| Compound | Symmetry | Theory | Result |
|---|---|---|---|
| TeSeO4 | C2/c | ML-r2SCAN+SOC | band gap Eg including spin-orbit coupling (r2SCAN) 2.88 eV |
| Ta₂Ni | Cmc2₁, orthorhombic | ML-r2SCAN meta-GGA | ε2 at 2 eV excluding the intraband (Drude) term 26.4 |
| Mg₄RhZn₃ | P4/mmm, tetragonal | ML-r2SCAN meta-GGA | DOS at EF 0.296 per eV per atom |
| Ir₂AuGa₂ | P4/mbm, tetragonal | ML-r2SCAN meta-GGA | ρ × λ (best axis) 11.2 ×10⁻¹⁶ Ω m² |